Calculated results with some random noise added

approximate HSE06 predicts that Zr migration by the interstitial mechanism in HfO2 (P21/c) (monoclinic, charge +4) has a diffusion barrier (along [1 0 0]) of 2.31 eV. approximate HSE06 predicts that Cl on C's site next to Mg on Si's site in 4H-SiC (P63mc) has a ε(0/-1) referenced to the valence band edge of 2.44 eV. approximate HSE06 predicts that a complex of a Cl_O substitution and Y replacing an Al atom in alpha-Al2O3 has a complex binding energy, Cl_O(+1) + Y_Al(+1) → Cl_O–Y_Al(+2) of 0.03 eV. approximate HSE06 predicts that the nearest-neighbour pair of the Ge-on-Si substitution and the Fe interstitial in silicon has a +1/0 ionization level above the VBM of 0.63 eV. approximate HSE06 predicts that the first-neighbour pair formed by the S_N substitutional defect and Sn substituting for Ga in wurtzite GaN has a binding energy when E_F lies at the conduction band's bottom of -0.74 eV. approximate HSE06 predicts that a single Ge atom replacing Si in the first coordination shell of the B-on-Si substitution in alpha-quartz SiO2 has an energy gain upon B_Si(+1) + Ge_Si(0) → B_Si–Ge_Si(+1) of 0.1 eV. approximate HSE06 predicts that F on O's site next to F on O's site in quartz-type GeO2 has a binding energy for E_F pinned at the host's own trapped hole's level of -0.64 eV.